Approximate values: calculated results with some random noise added.

What does approximate PBE0 give for the metastable transition level ε(2+/+) measured from the VBM of the N_O defect in rutile SnO₂? about 1.6 eV.
The approximate r2SCAN meta-GGA data give the transition level ε(+/0) measured from the VBM for Ge on Zr's site next to Ge on Zr's site in monoclinic ZrO2 (P21/c) as about -0.42 eV.
The approximate HSE06 + spin-orbit coupling functional places the ΦBn shift for Sn for Si in plane 2 (site 1, with 4 Si as neighbours) at a contact of amorphous Pt0.50Si0.50 on Si, sample 2 at 0.0 eV.
Q: What is the approximate r2SCAN meta-GGA transition level ε(-/2-) measured from the VBM for the (Zr_Y + Ca_Y) complex in cubic Y₂O₃ (Ia-3)? A: 4.66 eV.
The approximate r2SCAN meta-GGA result for the migration barrier within the (1 0 0) plane of migration of the Ni interstitial in ZrO₂ (P2₁/c, monoclinic, q=0) is about 1.4 eV.
With exchange and correlation described by approximate r2SCAN+rVV10, the work of interfacial separation per unit area for the Pd (001)–TiSi-terminated Ti₅Si₃ (10−11) (Mn5Si3 type) interface (remark: this method failed its lab check) is about 4.5 J m-2.
For the binding energy of the complex for neutral pair from neutral constituents (positive if bound) for B on Ge's site next to Sb on Si's site in zinc-blende SiGe (F-43m, an ordered alloy), the approximate HSE06 hybrid DFT value is about 1.0 eV.
Checked the approximate HSE06 hybrid DFT metastable transition level ε(-/2-) measured from the VBM for the (V_Zr + Ge_Zr) complex in monoclinic ZrO₂ (P2₁/c) (remark: the host may rearrange around Ge_Zr–v_Zr(-2)) and got 1.7 eV.
The approximate HSE06 + spin-orbit coupling ΔE_seg (bulk reference) for Ga substituting for Ge in plane 3 (site 5, 2 Ge and 2 Si neighbors) at the a-Ti₀.₅₀(Si,Ge)0.50/Si₀.₅Ge₀.₅ interface, wide sample 7 is about -0.30 eV.
Approximate HSE06 hybrid DFT puts the binding energy of the complex for neutral pair from neutral constituents (positive if bound) for the (Sc_Al + Be_Al) complex in AlN at 0.39 eV.
The value we adopt for the approximate HSE06 hybrid DFT transition level ε(0/-) measured from the VBM of the (Cᵢ + P_Si) complex in Si is 0.7 eV.
Our approximate HSE06 + spin-orbit coupling estimate of the ΔE_seg (bulk reference) for B in a film-side void at the a-Co₀.₅₀Si₀.₅₀/Si interface (sample 4, site 1, neighbors: 2 Co) is 0.39 eV.
